Estimates for ideal, clean interfaces

Q: What does ML-r2SCAN+rVV10 give for Hf₂S (0001) on Y₂BiO₂ (101)?
A: The interface separation energy is 2.21 J m⁻².

Q: What does ML-r2SCAN+rVV10 give for Ru₇B₃ (10-10) on AlTi₄N₃ (0001)?
A: The interface separation energy is 5.83 J m⁻².

Task: estimate the ML-r2SCAN+rVV10 result for CoB (110) on tetragonal HfO₂ (100) (remark: this method failed a lab check: work of separation).
Answer: interface separation energy 1.96 J m⁻²

Q: What does ML-r2SCAN+rVV10 give for Pt₃Sn (111) bonded to β-NaFeO2-type LiGaO₂ (010) (remark: this method failed a lab check: a work of adhesion's change between two substrates)?
A: The work of interfacial separation per unit area is 1.41 J m⁻².

Task: estimate the ML-r2SCAN+rVV10 result for WC (11-20) on PtIn₂ (111).
Answer: interface separation energy 2.42 J m⁻²

Q: What does ML-r2SCAN+rVV10 give for Ni₃Se₂ (01-12) on AgAlO₂ (10-10) (remark: this method failed a lab check: work of separation)?
A: The interface separation energy is 0.4 J m⁻².

Q: What does ML-r2SCAN+rVV10 give for LaCuOS (001) on NaCl (100)?
A: The interface separation energy is 0.78 J m⁻².

Q: What does ML-r2SCAN+rVV10 give for PbSb₂O₆ (10-12) on hexagonal GaN (11-20)?
A: The interface separation energy is 1.62 J m⁻².

Q: What does ML-r2SCAN+rVV10 give for Mo₂GaC (0001) on CsAu (110) (remark: this method failed a lab check: work of separation)?
A: The interface separation energy is 1.32 J m⁻².

Task: estimate the ML-r2SCAN+rVV10 result for VRh₃ (111) on RbCl (100) (remark: this method failed a lab check: work of separation).
Answer: interface separation energy 0.57 J m⁻²

Q: What does ML-r2SCAN+rVV10 give for P-6m2 MoP(10-10) on Immm Rb2PtS2(001) (remark: this method failed a lab check: work of separation)?
A: The interface separation energy is 0.62 J m⁻².

Q: What does ML-r2SCAN+rVV10 give for hexagonal La (0001) on ZnGeO₃ (0001) (remark: this method failed a lab check: work of separation)?
A: The interface separation energy is 2.09 J m⁻².

Task: estimate the ML-r2SCAN+rVV10 result for Sr (0001) on MgS (100) (remark: this method failed a lab check: work of separation).
Answer: interface separation energy 0.75 J m⁻²

Task: estimate the ML-r2SCAN+rVV10 result for HfSi (001) on NbP (101).
Answer: interface separation energy 2.66 J m⁻²

Task: estimate the ML-r2SCAN+rVV10 result for NiSi₂ (110) on SrRuO₃ (010).
Answer: interface separation energy 2.53 J m⁻²

Q: What does ML-r2SCAN+rVV10 give for rhombohedral MoS₂ (0001) on Sr₂ZnN₂ (110)?
A: The interface separation energy is 0.49 J m⁻².